Surrogate-model predictions

ML-predicted r2SCAN+rVV10 run on film of monoclinic SrBi2O4(100) on cubic SnTe(110) finished: work of separation = 0.37 J/m²